# Predictions of a model fitted to DFT (not first-principles results)

Calculations on rhombohedral CsNaGa2I8 (space group R-3) with ML-r²SCAN shifted to the HSE06 gap + SOC yield a direct absorption coefficient at 589 nm of 0.0 per μm. With ML-r²SCAN shifted to the HSE06 gap, we obtain for monoclinic Cr(SH)S (space group Pc) a direct absorption coefficient at 589 nm of 0.5 per μm. With ML-r²SCAN+U shifted to the HSE06 gap, we obtain for monoclinic CrP4O11 (space group P2_1/c) a direct absorption coefficient at 589 nm of 0.0 per μm. With ML-r²SCAN shifted to the HSE06 gap, we obtain for FeMgO2 (space group I41/amd) a direct absorption coefficient at 589 nm of 0.0 per μm. With ML-r²SCAN+U+rVV10 shifted to the HSE06 gap, we obtain for cubic Na4RuI6F (space group F-43m) a direct absorption coefficient at 589 nm of 3.7 per μm. Calculations on rhombohedral K4F3I (space group R-3m) with ML-r²SCAN shifted to the HSE06 gap yield a direct absorption coefficient at 589 nm of 0.0 per μm. With ML-r²SCAN shifted to the HSE06 gap + SOC, we obtain for Ag4Sb3AsF24 (space group Ia-3) a direct absorption coefficient at 589 nm of 0.0 per μm. Calculations on orthorhombic BaMnSe2 (space group Pnma) with ML-r²SCAN+U shifted to the HSE06 gap yield a direct absorption coefficient at 589 nm of 0.0 per μm.